Surrogate-model predictions

Q: What does surrogate HSE06 give for P on the Y site paired with a Y vacancy in charge state -1 in Y2O3 (bixbyite)?
A: The migration barrier is 3.09 eV.

Q: What does ML-estimated r2SCAN give for Se_O bound to a nearest-neighbour O vacancy carrying total charge 0 in θ-Al2O3?
A: The diffusion barrier is 4.32 eV.

Q: What does surrogate r2SCAN give for gold migration by the interstitial mechanism in LaAlO3 [R-3c] (rhombohedral, charge +1)?
A: The rate-limiting migration barrier is 1.13 eV.

Q: What does ML-estimated r2SCAN give for As migration by the interstitial mechanism in ZnS [F-43m] (zinc-blende, charge +1)?
A: The migration barrier is 0.83 eV.

Q: What does estimated r2SCAN give for N_Si bound to a nearest-neighbour Si vacancy, q = -2 in silicon?
A: The migration barrier is 2.7 eV.

Q: What does ML-estimated HSE06 give for W interstitial carrying total charge 0 in ZrO2 [P21/c] (monoclinic)?
A: The migration enthalpy is 2.86 eV.

Q: What does surrogate HSE06 give for the 0 state of interstitial W in Si2N2O [Cmc21] (orthorhombic)?
A: The hopping barrier for long-range diffusion is 0.9 eV.

Q: What does ML-r2SCAN give for Lu(W) diffusing via V(W) in W (bcc)?
A: The migration energy is 2.06 eV.

Q: What does surrogate r2SCAN give for Si(i)^+2 in β-Ga2O3?
A: The migration barrier is 1.03 eV.

Q: What does estimated HSE06 give for the -1 state of Cu atom at an interstitial site in SiC [P63mc] (4H)?
A: The migration barrier is 1.23 eV.

Task: estimate the ML-predicted HSE06 result for vanadium interstitial migration in silicon(IV) oxide [P3_221, #154] (α-quartz, q=0).
Answer: migration barrier 0.67 eV

Task: estimate the ML-estimated r2SCAN result for Fe_i(0) in C [Fd-3m] (diamond-cubic).
Answer: energy barrier for diffusion (excluding formation) 1.88 eV

Q: What does ML-HSE06 give for B_int carrying total charge +1 in bixbyite In2O3?
A: The migration barrier is 1.69 eV.

Q: What does ML-HSE06 give for As(i) in the +3 charge state in rhombohedral LiTaO3?
A: The activation energy for migration is 2.16 eV.

Q: What does ML-HSE06 give for Mo_i in charge state +4 in tetragonal SrTiO3?
A: The migration energy is 2.41 eV.

Task: estimate the surrogate r2SCAN result for interstitial Ti, q = +4 in ZnTe (zinc-blende).
Answer: kinetic barrier to long-range diffusion 1.52 eV

Q: What does ML-r2SCAN give for Te_C + V_C complex in TiC [Fm-3m] (rock-salt)?
A: The migration energy is 5.34 eV.

Task: estimate the surrogate r2SCAN result for Pt_int(+2) in ZnO [P63mc] (wurtzite).
Answer: diffusion barrier 1.16 eV

Q: What does surrogate HSE06 give for the interstitial Cl atom in the -1 charge state in Ge [Fd-3m] (diamond-cubic)?
A: The activation energy for migration is 1.22 eV.

Task: estimate the ML-HSE06 result for diffusing Pt interstitials, q = +2 in BAs [F-43m] (zinc-blende).
Answer: rate-limiting migration barrier 1.71 eV

Task: estimate the surrogate r2SCAN result for the +2 state of the Ta interstitial in GaAs [F-43m] (zinc-blende).
Answer: migration barrier 1.8 eV

Task: estimate the ML-estimated r2SCAN result for substitutional O on the Co sublattice diffusing with a Co vacancy in hcp Co.
Answer: migration enthalpy 0.9 eV

Q: What does ML-r2SCAN give for interstitial In atoms in charge state +3 in HfO2 [Pca21] (polar orthorhombic)?
A: The activation energy for migration is 2.02 eV.

Q: What does ML-r2SCAN give for the Ba_Ni–V_Ni complex in fcc Ni?
A: The migration enthalpy is 1.75 eV.